# Learned estimates of DFT results for real and hypothetical materials (not simulated directly)

At the ML-r²SCAN level, Ca2NiPd3Au4 (P-4m2) shows a N(E_F) of 0.387 per eV per atom. According to ML-r²SCAN, Ce3Mg2Nb6Cd4 intermetallic (P4/nmm, #129) has a N(E_F) of 0.87 per eV per atom. According to ML-r²SCAN, ZrTiCu4GaSn (P4/mmm, #123) has a N(E_F) of 0.316 per eV per atom. At the ML-r²SCAN level, Ni27GaSi26 (Pm-3m) shows a N(E_F) of 0.260 per eV per atom. At the ML-r²SCAN level, Sc2Ir2Cu intermetallic (C2/c, #15) shows a N(E_F) of 0.515 per eV per atom. According to ML-r²SCAN, Sr7Pb3N2 (Pmna) has a N(E_F) of 0.261 per eV per atom. According to ML-r²SCAN, AuZn11Mg intermetallic (C2/m, #12) has a N(E_F) of 0.260 per eV per atom. According to ML-r²SCAN, Ca3Sn intermetallic (Pm-3m, #221) has a N(E_F) of 0.085 per eV per atom.